At the ML-r2SCAN+rVV10 with HSE06 band edges level, Pm-3m LaAlO3(110) on Pnma YScO3(100) shows a band offset VBM(film) − VBM(substrate) of 0.13 eV.